crystal & symmetry & method & remark & result \\
\hline
La29.1Hf13.7O29.8N27.5 glass & - & ML-DFT (r2SCAN) & a learned potential made the glass & static relative permittivity 26 \\
Ag3Zn3Al2 & #12 & ML-DFT (r2SCAN) & - & rigidity modulus 28 GPa \\
Zr-Ti-Ta-Y-O glass (cation ratio Zr:Ti:Ta:Y = 49:24:22:5) & - & ML-r2SCAN with HSE06's shift & a learned potential made the glass; this method failed a lab check & predicted band gap energy by the Tauc method 4.4 eV \\
Eu2GeS4 & #11 & ML-r2SCAN+rVV10 & - & predicted VBM–CBM gap 0.2 eV \\
TaMo3S6 (30-34) & #193 & ML-DFT (r2SCAN) & - & surface energy σ 0.9 J/m^2 \\
KW2O5(AsO4) & #19 & ML-DFT (r2SCAN) & - & formation enthalpy -2.1 eV per atom \\
TlC4N4H2 & #15 & ML-DFT (r2SCAN) & - & rigidity modulus 6 GPa \\
Hg6TaCl12 & #148 & ML-DFT (r2SCAN) & - & predicted VBM–CBM gap 0.0 eV \\